# Values estimated by a neural network for known or invented materials

Task: estimate the ML-r²SCAN+rVV10 result for the (116) surface of MgSn2As2 (space group I41/amd).
Answer: work function Φ 4.59 eV

Task: estimate the ML-DFT (r2SCAN) result for largely disordered BeTa on amorphous Al2O3 with 4.5 O/nm² between them (remark: a learned potential made the glass).
Answer: work of separation W_sep without relaxation 2.61 J/m^2